formula  symmetry  method  electron effective mass [mₑ]
Mn2TeO6  #136  ML-r²SCAN+U  2.19
Ag2MgGeOS3  #8  ML-r²SCAN  0.249
Li4RaBi2  #166  ML-r²SCAN+rVV10  0.34
ZnSn2Te2F2  #115  ML-r²SCAN  0.31
Ba2ZrSnO6  #225  ML-r²SCAN  0.56
CuIn5S8  #5  ML-r²SCAN  0.181
CsIn(SO4)2  #60  ML-r²SCAN  0.66
Cu2MnHfS4  #7  ML-r²SCAN+rVV10  1.29
PbZnNiO4  #74  ML-r²SCAN+U  0.265
Tl2SrTe2  #164  ML-r²SCAN  0.41
CaTaO3F  #5  ML-r²SCAN  1.78
C6H12N2O5S  P-1  ML-r²SCAN+rVV10  7.9
C5H10Ag2Y4S2  #13  ML-r²SCAN+rVV10  1.10
Tl3Sc2PuSe6  #12  ML-r²SCAN  10.0
C9H5ClP2Te2  #2  ML-r²SCAN+rVV10  2.52
NaTiO(VO4)  #33  ML-r²SCAN  2.8